Rough figures, taken from calculations and perturbed at random

formula & space group & system & method & (2−/0) transition level above the valence band [eV] \\
\hline
monoclinic HfO2 & P21/c & Sc on Hf's site next to Sc on Hf's site & approximate DFT-HSE06 & 1.02 \\